{"formula": "Mg2HgCdSe4", "sg": "No. 121", "case": "point defect Sr_Hg, at the allowed chemical potentials that minimize its formation energy", "xc": "ML-r2SCAN+rVV10 with HSE06 band edges", "remark": "further charges may be stable", "defect formation enthalpy with the Fermi energy at midgap [eV]": 1.18}
{"formula": "NaV4O8", "sg": "No. 8", "case": "O vacancy hopping, ion charge: 2, path: the easiest", "xc": "ML-r2SCAN+U on a learned potential's paths", "diffusion barrier [eV]": 0.59}
{"formula": "ScAl3N4(010) [wurtzite (11-20)] with a Ba3V2O8(0001) overlayer", "xc": "ML-r2SCAN+rVV10", "remark": "this method failed a lab check", "W_sep [J m⁻²]": 0.85}
{"formula": "amorphous Al2O3-SiO2-TiO2 (molar ratio 41.8:39.7:18.4)", "xc": "an ML model of a learned potential", "mass density (ρ) [g/cc]": 2.78}
{"formula": "BiMoO4F(001) slab", "sg": "No. 12", "xc": "ML-DFT (r2SCAN)", "valence band maximum below the vacuum level [eV]": 8.25}
{"formula": "LiMgPS4(100) slab", "sg": "No. 82", "xc": "ML-DFT (r2SCAN)", "valence band maximum below the vacuum level [eV]": 6.57}
{"formula": "Nb3Mn4Al", "sg": "No. 123", "xc": "ML-DFT (r2SCAN)", "plasma frequency [eV]": 3.38}
{"formula": "Na4PbO4", "sg": "No. 2", "case": "point defect Pb_Na", "xc": "ML-hybrid DFT (HSE06)", "remark": "further charges may be stable", "E(+1/0) - E_VBM [eV]": 2.71}
{"formula": "Dy4MgIr12Ru3W10", "sg": "R3m", "xc": "ML-DFT (r2SCAN)", "enthalpy of formation [eV atom⁻¹]": -0.43}
{"formula": "CoPdAs4", "sg": "No. 14", "xc": "ML-DFT (r2SCAN)", "ρ(300 K) [micro-ohm cm]": 59}
{"formula": "Y2O3", "sg": "P-3m1", "case": "Ac on Y's site", "xc": "ML-r2SCAN with HSE06 band edges", "remark": "further charges may be stable", "E(0/-1) - E_VBM [eV]": 5.60}
{"formula": "Gd2Be2Cd2Ge2O11", "sg": "P-421m", "case": "(100) surface", "xc": "ML-DFT (r2SCAN)", "valence band maximum below the vacuum level [eV]": 6.26}
{"formula": "Sr2NF(10-17) slab", "sg": "No. 166", "xc": "ML-DFT (r2SCAN)", "surface energy σ [J m⁻²]": 0.59}
{"formula": "AgAuGa2Se4", "sg": "No. 82", "case": "at T = 300 K", "xc": "ML-r2SCAN+rVV10", "lattice thermal conductivity κl in the absence of isotopic disorder [W/mK]": 0.37}
{"formula": "PdV2O6", "sg": "No. 136", "xc": "ML-r2SCAN+U", "modulus of rigidity (G) [GPa]": 94}
{"formula": "CdInPS", "sg": "No. 160", "case": "point defect In_Cd", "xc": "ML-hybrid DFT (HSE06)", "remark": "further charges may be stable", "E(+1/0) - E_VBM [eV]": 1.56}